Calculated results with some random noise added

approximate HSE06 gives the Si_Ga substitutional defect and the N vacancy side by side in wurtzite GaN a fixed-charge binding energy for Si_Ga(+1) + v_N(-1) → Si_Ga–v_N(0) of 0.06 eV.